Approximate values from a learned model for materials that may not exist.

Calculations on amorphous Co-W-B-Si alloy (13 at.% W, 13 at.% B and 4 at.% Si, balance Co) with ML-r2SCAN (remark: a learned potential made the glass) yield a ρ of 10.43 g/cm^3.

With ML-r2SCAN+rVV10, we obtain for amorphous Ti53Zr26Ga21 oxide (remark: a learned potential made the glass) a ρ of 4.60 g/cm^3.